Properties predicted by machine learning for materials that may not exist:

| crystal | theory | remark | valence offset (film less substrate) [eV] |
|---|---|---|---|
| Fm-3m LiCl(100)/Pnma InSbO3(001) interface | ML-r2SCAN+rVV10 with HSE06 band edges | - | -1.38 |
| I4/mcm KN3(100)/P4/nmm SmSF(001) interface | ML-r2SCAN+rVV10 with HSE06 band edges | 4f levels left out | -0.63 |
| P42/mnm TiO2(101)/F-43m InP(111)B interface | ML-r2SCAN+rVV10 with HSE06 band edges | - | -2.22 |
| Fd-3m ZnAl2O4(110)/I-4 ZnAl2Se4(100) interface | ML-r2SCAN+rVV10 with HSE06 band edges | - | -1.94 |